Wherever a method is named below, the value is a machine-learned estimate of what it would give, not a calculation or measurement. Some random noise has been added.

For the binding energy (positive if they attract) (between neutral defects) for a pair made of substitutional Ag and substitutional W in α-germanium, the surrogate HSE06 hybrid DFT value is about 0.5 eV.
Modelling tin substituting for Ge placed at the Ti₅Ge₃ (Mn5Si3 type)-on-Ge(100) interface (remark: an idealized interface) with surrogate r2SCAN meta-GGA, one finds that the minimum segregation energy (interface minus semiconductor interior, at the most favourable site) is -0.4 eV.
Within surrogate HSE06 hybrid DFT, the E_bind (positive if bound) for neutral pair from neutral constituents for a nearest-neighbor Re_{Al}–Si_{Al} pair in wurtzite AlN comes to 0.87 eV.
The surrogate r2SCAN meta-GGA result for the solute segregation energy (energy with the dopant at its preferred interface site less that with it in the semiconductor) of a substitutional carbon atom placed at the CaBi₂-on-Si(100) interface (remark: an idealized interface) is -0.3 eV.
For RuB₂(110) covered first with 12.5 atoms/nm² of chlorine and then with Ir(001) (remark: not checked against measurements), we find the surrogate r2SCAN meta-GGA work of separation (relaxed, with the impurity staying on whichever surface gives the lower energy) to be 1.36 J/m².
With surrogate r2SCAN+rVV10, the impurity-modified work of separation for W(110) in contact with ScB₂(10-11) across an interface containing 7.2 atoms of chromium per square nanometre (remark: this method has passed no lab check, and failed one on pairs that react) is 4.00 J/m².
For the vacancy-dopant cluster binding energy (amount by which the neutral cluster lies below all its isolated neutral parts) of a vacancy whose nearest neighbours include two Bi and two B in diamond cubic Si (Fd-3m), surrogate HSE06 hybrid DFT yields about 5.4 eV.
For the hafnium interstitial at the Ge(111) face beneath a layer of Pd₂Si (Fe2P type) (remark: an idealized interface), the segregation energy per atom (most stable interface position minus a position inside the semiconductor) expected from surrogate r2SCAN meta-GGA is -3.2 eV.
The predicted relaxed work of separation (cost per unit area of detaching the film, with the impurity on the more favourable face) for the Cd(0001)/zinc blende-structured SiC(110) junction incorporating 1.3e15 hydrogen atoms per square centimetre (remark: this method failed its lab check), using surrogate r2SCAN+rVV10, is about 0.4 J/m².
If surrogate HSE06 hybrid DFT is used for the B2P2V complex in diamond cubic Si (Fd-3m), the resulting overall cluster binding energy (all species neutral, positive when more stable than the fully separated parts) is about 5.17 eV.
